Nb3Al on amorphous HfSiO4 by ML-r2SCAN (remark: a learned potential made the glass; this method failed a lab check) → effective work function (EWF) 4.05 eV
tetragonal Sc₄HfP₅ (space group I4/mmm, tetragonal) by ML-r2SCAN → shear modulus G 79 GPa